Estimated by a model fitted to DFT

surrogate HSE06 gives the La_Hf–Ge_Zr pair in HfZrO4 (space group Pc) (an ordered alloy) a binding energy of the complex for Ge_Zr′′ + La_Hf′ → (Ge_Zr-La_Hf)′′′ (positive means attraction) of -0.02 eV. surrogate HSE06 gives the In_Al–As_N pair in wurtzite AlN (remark: shallow levels aren't counted) a (1+/0) donor level above the valence band of 1.37 eV. ML-predicted HSE06 predicts that La on Zr's site next to interstitial O in monoclinic ZrO2 (space group P21/c) (remark: shallow levels aren't counted) has a (1−/3−) transition level below the conduction band of 2.56 eV. surrogate HSE06 predicts that the O_Hf–As_O pair in HfO2 (space group Pca2_1) has a binding energy of the complex for neutral defects (positive means attraction) of 2.78 eV. estimated r²SCAN predicts that diffusion of the As_C-V_C complex in 4H-SiC (charge state -1) has a migration barrier of 4.02 eV. surrogate HSE06 predicts that the Sb_Ga–Hf_Ga pair in β-Ga2O3 has a binding energy of the complex for neutral defects (positive means attraction) of 0.16 eV. estimated HSE06 gives the Na_i–Mn_i pair in diamond cubic Si a binding energy of the complex for neutral defects (positive means attraction) of 0.35 eV. ML-predicted HSE06 gives the F_i–Sb_Si pair in zinc blende SiGe (an ordered alloy) (remark: shallow levels aren't counted) a (2+/0) transition level above the valence band of 0.01 eV. estimated HSE06 predicts that the V_B–La_B pair in zinc blende BN has a binding energy of the complex for neutral defects (positive means attraction) of 2.91 eV. surrogate HSE06 gives the Zn_Ga–Mo_Ga pair in zinc blende GaP (space group F-43m) (remark: shallow levels aren't counted) a (0/1−) acceptor level above the valence band of 1.47 eV. ML-estimated HSE06 gives the O_i–V_F pair in cubic CaF2 a binding energy of the complex for V_F^• + O_i^× → (V_F-O_i)^• (positive means attraction) of 0.6 eV. surrogate HSE06 gives Sn on In's site next to interstitial Co in bixbyite In2O3 (space group Ia-3) a binding energy of the complex for Sn_In^• + Co_i^•• → (Sn_In-Co_i)^••• (positive means attraction) of -0.85 eV. surrogate HSE06 gives Mn on Ga's site next to Se on As's site in zinc-blende GaAs (space group F-43m) (remark: shallow levels aren't counted) a (1+/0) donor level above the valence band of 0.04 eV. surrogate HSE06 predicts that the N_i–Lu_Ga pair in hexagonal GaN (remark: shallow levels aren't counted) has a (3+/2+) triple donor level below the conduction band of 3.16 eV. surrogate HSE06 gives the Li_i–V_O pair in theta-Al2O3 (space group C2/m) (remark: shallow levels aren't counted) a (3+/1+) transition level above the valence band of 2.64 eV. surrogate HSE06 gives the Fe_i–S_C pair in cubic diamond (C) a binding energy of the complex for S_C^× + Fe_i′ → (S_C-Fe_i)′ (positive means attraction) of 2.85 eV. ML-estimated HSE06 predicts that the S_N–Fe_Si pair in beta-Si3N4 has a binding energy of the complex for Fe_Si′′ + S_N^• → (Fe_Si-S_N)′ (positive means attraction) of 2.33 eV. ML-predicted HSE06 predicts that interstitial Ca diffusion in bulk 2H-MoS2 (charge state +2) has a migration barrier of 1.36 eV. surrogate HSE06 gives the Sn_Zn–Cd_Zn pair in zincite (ZnO) a binding energy of the complex for Cd_Zn^× + Sn_Zn^• → (Cd_Zn-Sn_Zn)^• (positive means attraction) of 0.12 eV. surrogate HSE06 predicts that the Cu_i–F_O pair in α-quartz SiO2 (space group P3_221) (remark: shallow levels aren't counted) has a (2+/0) transition level above the valence band of 3.35 eV.